Surrogate-model predictions

Q: What does estimated r²SCAN+rVV10 give for an Os(0001)/ZrO2(−111) (baddeleyite type) stack (remark: this method failed a lab check: a work of adhesion's change between two substrates)?
A: The work of separation (WoS) is 1.56 J m-2.

Task: estimate the estimated r²SCAN+rVV10 result for tetragonal Bi2O2Se(103) with a tetragonal AlInP2(100) [zincblende (110)] overlayer.
Answer: work of interfacial separation 0.97 J m-2

Q: What does estimated r²SCAN+rVV10 give for Fm-3m MnSe(100) on P4/nmm WO3(001)?
A: The work of interfacial separation is 0.64 J m-2.

Task: estimate the estimated r²SCAN+rVV10 result for cubic SiC2N4(110) with a hexagonal ZrTe(11-20) overlayer (remark: this method failed a lab check: work of separation).
Answer: work of interfacial separation 0.88 J m-2

Q: What does estimated r²SCAN+rVV10 give for P-3m1 TiTe2(0001) on Pna21 ZnGeN2(100) (remark: this method failed a lab check: work of separation)?
A: The work of interfacial separation is 0.58 J m-2.

Task: estimate the estimated r²SCAN+rVV10 result for a CuZn(110)/pseudobrookite-type Ta3N5(110) stack (remark: this method failed its lab check).
Answer: work of separation (WoS) 1.19 J m-2

Task: estimate the estimated r²SCAN+rVV10 result for orthorhombic OsP2(010) with a W(110) [Im-3m] overlayer (remark: this method failed a lab check: work of separation).
Answer: work of interfacial separation 4.52 J m-2

Task: estimate the estimated r²SCAN+rVV10 result for cubic YPtSb(110) with a tetragonal CuAlS2(110) overlayer.
Answer: work of interfacial separation 1.06 J m-2

Q: What does estimated r²SCAN+rVV10 give for cubic TaN(100) with a tetragonal Ni2B(211) overlayer?
A: The work of interfacial separation is 3.49 J m-2.

Q: What does estimated r²SCAN+rVV10 give for orthorhombic SrRuO3(010) with a cubic Li(110) overlayer?
A: The work of interfacial separation is 3.47 J m-2.

Task: estimate the estimated r²SCAN+rVV10 result for rhombohedral RbNdSe2(10-11) with an orthorhombic Sb2Se3(101) overlayer.
Answer: work of interfacial separation 0.45 J m-2

Q: What does estimated r²SCAN+rVV10 give for F-43m GaAs(110) on Pa-3 SrN2O6(110)?
A: The work of interfacial separation is 0.3 J m-2.